Properties predicted by machine learning for materials that may not exist.

- Al7Fe3O13Br [R3c, #161]: ML-r2SCAN+U largest spin magnetic moment in an atom-centered sphere 3.38 μB
- Rh14Pt2Ir3Sr6 [I4/mmm, #139]: ML-r²SCAN largest spin magnetic moment in an atom-centered sphere 0.49 μB
- Mn3In2Ge3 [P-1]: ML-r²SCAN largest spin magnetic moment in an atom-centered sphere 3.47 μB
- Fe4Sc3RaO12 [Pm, #6]: ML-r2SCAN+U largest spin magnetic moment in an atom-centered sphere 3.90 μB
- CuGd3O [Pm-3m, #221]: ML-r²SCAN largest spin magnetic moment in an atom-centered sphere 7.14 μB
- CuNbCa2Ra2F14 [P4mm, #99]: ML-r2SCAN+U largest spin magnetic moment in an atom-centered sphere 0.75 μB
- ScCrIr4Ga2 [P4/mmm]: ML-r²SCAN largest spin magnetic moment in an atom-centered sphere 2.57 μB
- Pd6Ru5Fe [Immm, #71]: ML-r²SCAN largest spin magnetic moment in an atom-centered sphere 3.38 μB
- GdZn2Si2 [I4/mmm]: ML-r²SCAN largest spin magnetic moment in an atom-centered sphere 7.11 μB
- NiNaKSi4O10 [P-1, #2]: ML-r2SCAN+U largest spin magnetic moment in an atom-centered sphere 1.71 μB
- Ti4MgCu3O12 [P-1, #2]: ML-r2SCAN+U largest spin magnetic moment in an atom-centered sphere 0.70 μB
- PbNiCu2Se4 [C2, #5]: ML-r²SCAN largest spin magnetic moment in an atom-centered sphere 1.09 μB
- MnNaI3 [C2/m, #12]: ML-r2SCAN+U+rVV10 largest spin magnetic moment in an atom-centered sphere 4.56 μB
- Cd3Zn7Nb6Gd [P42/nmc, #137]: ML-r²SCAN largest spin magnetic moment in an atom-centered sphere 7.05 μB
- Ni7Nb2 [C2/m, #12]: ML-r²SCAN largest spin magnetic moment in an atom-centered sphere 0.28 μB
- ZnIr3Au2 [P4/mmm, #123]: ML-r²SCAN largest spin magnetic moment in an atom-centered sphere 0.49 μB
- Ru5Ag6Co9Al8Sr3 [P1, #1]: ML-r²SCAN largest spin magnetic moment in an atom-centered sphere 1.85 μB
- Ga2CuTa [P4/mmm, #123]: ML-r²SCAN largest spin magnetic moment in an atom-centered sphere 0.30 μB
- Cr2IrSi2 [P4/mbm]: ML-r²SCAN largest spin magnetic moment in an atom-centered sphere 2.67 μB
- NiGd2P2 [P63/mmc, #194]: ML-r²SCAN largest spin magnetic moment in an atom-centered sphere 7.06 μB
- SnAl4Cu3 [R-3m, #166]: ML-r²SCAN largest spin magnetic moment in an atom-centered sphere 0.31 μB
- Au3CoTa [F-43m, #216]: ML-r²SCAN largest spin magnetic moment in an atom-centered sphere 1.59 μB
- Co6ScP4 [P-6m2, #187]: ML-r²SCAN largest spin magnetic moment in an atom-centered sphere 0.75 μB
- CoMgTi2 [Fm-3m, #225]: ML-r²SCAN largest spin magnetic moment in an atom-centered sphere 1.21 μB
- MnAlBi2O6 [C2/m, #12]: ML-r2SCAN+U largest spin magnetic moment in an atom-centered sphere 3.34 μB
- Zr8Ni2Ag [C2/m]: ML-r²SCAN largest spin magnetic moment in an atom-centered sphere 0.24 μB
- AgMnSeO5H [P21/c, #14]: ML-r2SCAN+U largest spin magnetic moment in an atom-centered sphere 4.22 μB
- Cr4Mn3YO12 [Im-3, #204]: ML-r2SCAN+U largest spin magnetic moment in an atom-centered sphere 3.39 μB
- Rh5Mn2PB2 [P4/mbm, #127]: ML-r²SCAN largest spin magnetic moment in an atom-centered sphere 4.10 μB
- Ga3CoV12 [Pmmm, #47]: ML-r²SCAN largest spin magnetic moment in an atom-centered sphere 0.95 μB
- MoFeTiScO6 [P-1, #2]: ML-r2SCAN+U largest spin magnetic moment in an atom-centered sphere 3.42 μB
- Hf3NiRu2 [P4/mmm]: ML-r²SCAN largest spin magnetic moment in an atom-centered sphere 0.74 μB